Formula & Space group & Theory & Result \\
\hline
monoclinic MnZn$_2$Pt$_8$ & C2/m, monoclinic & ML-DFT-r2SCAN & plasma frequency 2.80 eV \\
rhombohedral Nb$_5$Zn$_5$IrRh$_5$ & R-3m, rhombohedral & ML-DFT-r2SCAN & plasma frequency 3.03 eV \\
tetragonal Ca$_2$LaSn & P4/mmm, tetragonal & ML-DFT-r2SCAN & plasma frequency 2.84 eV \\
orthorhombic YSc$_2$Ru & Immm, orthorhombic & ML-DFT-r2SCAN & plasma frequency 3.44 eV \\
hexagonal La$_2$Rh$_{16}$Zn & P6$_2$22, hexagonal & ML-DFT-r2SCAN & plasma frequency 3.31 eV \\
Ti3Fe2 & P4/mmm & ML-DFT-r2SCAN & plasma frequency 3.22 eV \\
trigonal Ho$_3$TmNbGaRh$_2$ & P-3m1, trigonal & ML-DFT-r2SCAN & plasma frequency 3.09 eV \\
Ca4MgIn3 & R-3m & ML-DFT-r2SCAN & plasma frequency 4.73 eV \\
rhombohedral Hf$_3$Ru$_4$Al & R-3m, rhombohedral & ML-DFT-r2SCAN & plasma frequency 4.08 eV \\
Mn3Al2Ga4Os9 & P63/mcm & ML-DFT-r2SCAN & plasma frequency 2.79 eV \\
rhombohedral Sr$_7$In(VO$_3$)$_6$ & R-3, rhombohedral & ML-DFT-r2SCAN & plasma frequency 0.77 eV \\
tetragonal Co$_2$CuSn$_{16}$Pd$_{14}$Au$_7$ & P4/mmm, tetragonal & ML-DFT-r2SCAN & plasma frequency 4.65 eV \\
trigonal LiTa$_2$S$_6$ & P-31m, trigonal & ML-DFT-r2SCAN & plasma frequency 2.22 eV \\
trigonal Ba$_3$Al$_{20}$Bi & P3$_1$21, trigonal & ML-DFT-r2SCAN & plasma frequency 3.71 eV \\
tetragonal Ti$_2$IrHg$_2$ & I4/mmm, tetragonal & ML-DFT-r2SCAN & plasma frequency 3.75 eV \\
monoclinic HfMnAu$_6$ & C2/m, monoclinic & ML-DFT-r2SCAN & plasma frequency 4.51 eV \\
monoclinic Cr$_3$Co$_3$GeAs$_2$ & Cm, monoclinic & ML-DFT-r2SCAN & plasma frequency 1.67 eV \\
orthorhombic Y$_3$Co$_3$Ni & Cmcm, orthorhombic & ML-DFT-r2SCAN & plasma frequency 2.14 eV \\
monoclinic Y$_6$SbAs$_2$Se$_3$ & C2/m, monoclinic & ML-r2SCAN+rVV10 & plasma frequency 3.95 eV \\
Hf2Ga3Si10Ge & Cmce & ML-r2SCAN, from the Fermi surface & mean plasma frequency 2.97 eV \\
hexagonal V$_3$Ni$_{12}$Al & P-6m2, hexagonal & ML-DFT-r2SCAN & plasma frequency 2.02 eV \\
tetragonal SrNiRhGe$_2$ & I-4m2, tetragonal & ML-DFT-r2SCAN & plasma frequency 4.20 eV \\
Co2TaZn & Fm-3m & ML-DFT-r2SCAN & plasma frequency 3.94 eV \\
orthorhombic Ca$_2$LaIr & Amm2, orthorhombic & ML-r2SCAN+rVV10 & plasma frequency 2.26 eV \\
monoclinic MnIrPt$_6$ & C2/m, monoclinic & ML-DFT-r2SCAN & plasma frequency 3.56 eV \\
orthorhombic Sc$_4$Ga$_3$B & Pmm2, orthorhombic & ML-DFT-r2SCAN & plasma frequency 3.07 eV \\
tetragonal Sr$_2$NbPt$_7$P$_3$ & I-4m2, tetragonal & ML-DFT-r2SCAN & plasma frequency 2.61 eV \\
tetragonal TcMn$_4$Os$_5$ & P4/mmm, tetragonal & ML-DFT-r2SCAN & plasma frequency 4.65 eV \\
tetragonal TiAg$_{14}$ & P4$_2$/mnm, tetragonal & ML-DFT-r2SCAN & plasma frequency 4.10 eV \\
orthorhombic Ti$_5$Fe$_6$Al & Immm, orthorhombic & ML-DFT-r2SCAN & plasma frequency 3.33 eV \\
Ti2Ga8Ni11Pd6 & I4/mmm & ML-DFT-r2SCAN & plasma frequency 3.19 eV \\
tetragonal Mg$_2$Fe$_2$Ge$_2$N & I-4, tetragonal & ML-DFT-r2SCAN & plasma frequency 2.22 eV \\